ML estimates for possibly hypothetical materials.

Formula	Symmetry	Method	Work function [eV]
Sr$_{3}$Al$_{2}$VO$_{9}$ (11$\bar{2}$0) surface	P$\bar{3}$m1	ML-DFT (r2SCAN)	6.19